The numbers that follow are not calculations or measurements: all are machine-learned estimates of what the specified method would give. Some random noise has been added.

Based on ML-predicted HSE06, the neutral-pair binding energy (positive when the pair is more stable than its separate neutral parts) for W at an interstitial site directly beside substitutional Li on the Si site in SiGe (F-43m) is estimated at 1.90 eV.
With the ML-predicted HSE06 functional, the neutral-pair binding energy (positive when the pair is more stable than its separate neutral parts) for interstitial Fe in the first coordination shell of Ta substituting for Ge in SiGe (F-43m) works out to about 1.3 eV.
For the neutral-pair binding energy (positive when the pair is more stable than its separate neutral parts) of a pair of adjacent defects in silicon comprising the O_i defect and the Zn_Si substitutional defect, ML-predicted HSE06 yields about 0.44 eV.
For the defect-defect binding energy of interstitial Zn and Nb on a host lattice site in adjacent positions in the Ge (Fd-3m) lattice (remark: all defects neutral), ML-predicted HSE06 yields 1.4 eV.
We report the ML-predicted HSE06 neutral-interstitial binding energy for a vacancy whose nearest neighbours include two Al in Ge after capturing interstitial N as 4.7 eV.
ML-predicted HSE06 predicts the pairing energy (isolated neutral defects minus neutral pair, positive if bound) for the Cu interstitial in the first coordination shell of substitutional Pt on the Ge site in SiGe, ordered as zinc blende (the real alloy is random) to be 1.6 eV.
What does ML-predicted HSE06 give for the binding energy (cost of moving the two defects far apart, all species neutral) of a single Zr atom replacing Si and Ba substituting for Si side by side in SiGe? 1.30 eV.
